Machine-learning estimates for real and hypothetical materials (not simulated directly):

the Li$_2$S(111)/Cu$_3$AsS$_4$(010) heterojunction was studied in ML-r2SCAN+rVV10 with HSE06 band edges, where its valence band offset (Li$_2$S relative to Cu$_3$AsS$_4$) equals -0.34 eV.
Within ML-r2SCAN+rVV10 with HSE06 band edges, Fm-3m KBr(100) on I23 Bi12SiO20(100) is found to have a valence band offset (KBr relative to Bi$_{12}$SiO$_{20}$) of -0.39 eV.
the rhombohedral MoS$_2$(0001)/AlGaAs$_2$(100) [zincblende (110)] heterojunction, coincidence cell 2 was studied in ML-r2SCAN+rVV10 with HSE06 band edges, where its valence band offset (MoS$_2$ relative to AlGaAs$_2$) equals -0.22 eV.
Within ML-r2SCAN+rVV10 with HSE06 band edges, P3121 Se(10-10) on P21/m ZrSe3(001) is found to have a valence band offset (Se relative to ZrSe$_3$) of 0.38 eV.
P21/m HfS3(001) on R-3m Ba2NF(10-14) was studied in ML-r2SCAN+rVV10 with HSE06 band edges, where its valence band offset (HfS$_3$ relative to Ba$_2$NF) equals -1.02 eV.
Within ML-r2SCAN+rVV10 with HSE06 band edges, the Rb$_2$Se$_3$(010)/SnO$_2$(100) heterojunction, coincidence cell 2 is found to have a valence band offset (Rb$_2$Se$_3$ relative to SnO$_2$) of 2.48 eV.
the Sb$_2$Te$_3$(0001)/MgS(100) heterojunction, coincidence cell 2 was studied in ML-r2SCAN+rVV10 with HSE06 band edges, where its valence band offset (Sb$_2$Te$_3$ relative to MgS) equals 1.12 eV.
Within ML-r2SCAN+rVV10 with HSE06 band edges, the SrF$_2$(110)/CaO(100) heterojunction is found to have a valence band offset (SrF$_2$ relative to CaO) of -3.84 eV.
Within ML-r2SCAN+rVV10 with HSE06 band edges, the GaAs(110)/Ca$_2$AsI(10-14) heterojunction is found to have a valence band offset (GaAs relative to Ca$_2$AsI) of 0.24 eV.
the CaS(100)/CaF$_2$(111) heterojunction was studied in ML-r2SCAN+rVV10 with HSE06 band edges, where its valence band offset (CaS relative to CaF$_2$) equals 4.58 eV.
the InAs(100)/SrWO$_4$(001) heterojunction was studied in ML-r2SCAN+rVV10 with HSE06 band edges, where its valence band offset (InAs relative to SrWO$_4$) equals 4.41 eV.
the InP(110)/CuSbS$_2$(001) heterojunction was studied in ML-r2SCAN+rVV10 with HSE06 band edges, where its valence band offset (InP relative to CuSbS$_2$) equals 0.10 eV.
Fm-3m RbF(100) on Fm-3m MgS(100) was studied in ML-r2SCAN+rVV10 with HSE06 band edges, where its valence band offset (RbF relative to MgS) equals -4.37 eV.
the AlP(110)/MgTe(10-10) heterojunction was studied in ML-r2SCAN+rVV10 with HSE06 band edges, where its valence band offset (AlP relative to MgTe) equals -0.15 eV.
Within ML-r2SCAN+rVV10 with HSE06 band edges, the SnF$_4$(001)/CdF$_2$(110) heterojunction is found to have a valence band offset (SnF$_4$ relative to CdF$_2$) of -3.85 eV.
the CdGeAs$_2$(101)/Ca$_3$AsN(100) heterojunction was studied in ML-r2SCAN+rVV10 with HSE06 band edges, where its valence band offset (CdGeAs$_2$ relative to Ca$_3$AsN) equals -0.21 eV.
Within ML-r2SCAN+rVV10 with HSE06 band edges, the Y$_3$TaO$_7$(100)/Au$_2$O$_3$(010) heterojunction is found to have a valence band offset (Y$_3$TaO$_7$ relative to Au$_2$O$_3$) of -0.19 eV.
the SrSe(100)/KLaO$_2$(10-14) heterojunction was studied in ML-r2SCAN+rVV10 with HSE06 band edges, where its valence band offset (SrSe relative to KLaO$_2$) equals 0.94 eV.
Within ML-r2SCAN+rVV10 with HSE06 band edges, I41/a SrMoO4(001) on Imma MgB7(001) is found to have a valence band offset (SrMoO$_4$ relative to MgB$_7$) of -3.62 eV.
the CaZn$_2$As$_2$(0001)/InSe(0001) (P-6m2) heterojunction was studied in ML-r2SCAN+rVV10 with HSE06 band edges, where its valence band offset (CaZn$_2$As$_2$ relative to InSe) equals 1.38 eV.
Within ML-r2SCAN+rVV10 with HSE06 band edges, the Ca$_3$BiN(100)/Sr$_4$P$_2$O(001) heterojunction is found to have a valence band offset (Ca$_3$BiN relative to Sr$_4$P$_2$O) of 1.72 eV.
Within ML-r2SCAN+rVV10 with HSE06 band edges, the Th$_2$N$_2$Te(101)/hexagonal Si$_3$N$_4$(0001) heterojunction is found to have a valence band offset (Th$_2$N$_2$Te relative to Si$_3$N$_4$) of 0.71 eV.
Within ML-r2SCAN+rVV10 with HSE06 band edges, the trigonal GeO$_2$(10-10)/NdAlO$_3$(10-14) heterojunction (remark: 4f levels left out) is found to have a valence band offset (GeO$_2$ relative to NdAlO$_3$) of -1.31 eV.
the KYS$_2$(10-14)/NaCl(100) heterojunction was studied in ML-r2SCAN+rVV10 with HSE06 band edges, where its valence band offset (KYS$_2$ relative to NaCl) equals 2.43 eV.
Within ML-r2SCAN+rVV10 with HSE06 band edges, the RbLuSe$_2$(0001)/Sb$_2$Te$_3$(0001) heterojunction is found to have a valence band offset (RbLuSe$_2$ relative to Sb$_2$Te$_3$) of 0.50 eV.
P21/c Ca3WO6(10-1) on I41/amd In2S3(001) was studied in ML-r2SCAN+rVV10 with HSE06 band edges, where its valence band offset (Ca$_3$WO$_6$ relative to In$_2$S$_3$) equals -1.43 eV.
Within ML-r2SCAN+rVV10 with HSE06 band edges, the PbI$_2$(0001)/rhombohedral Al$_2$O$_3$(0001) heterojunction is found to have a valence band offset (PbI$_2$ relative to Al$_2$O$_3$) of 0.42 eV.
Within ML-r2SCAN+rVV10 with HSE06 band edges, the P(010)/La$_3$TaO$_7$(100) heterojunction, coincidence cell 2 is found to have a valence band offset (P relative to La$_3$TaO$_7$) of 0.60 eV.
Within ML-r2SCAN+rVV10 with HSE06 band edges, the Nd$_2$O$_2$S(0001)/Cu$_3$TaS$_4$(100) heterojunction (remark: 4f levels left out) is found to have a valence band offset (Nd$_2$O$_2$S relative to Cu$_3$TaS$_4$) of -0.20 eV.
the Bi$_2$O$_2$Se(101)/tetragonal BaTiO$_3$(110) heterojunction was studied in ML-r2SCAN+rVV10 with HSE06 band edges, where its valence band offset (Bi$_2$O$_2$Se relative to BaTiO$_3$) equals 1.76 eV.
the Cu$_2$ZnSiS$_4$(010)/SnO$_2$(001) (P4$_1$2$_1$2) heterojunction was studied in ML-r2SCAN+rVV10 with HSE06 band edges, where its valence band offset (Cu$_2$ZnSiS$_4$ relative to SnO$_2$) equals 2.44 eV.
Within ML-r2SCAN+rVV10 with HSE06 band edges, C2/c ZnSiO3(010) on F-43m SiC(110), fit 2 is found to have a valence band offset (ZnSiO$_3$ relative to SiC) of -2.51 eV.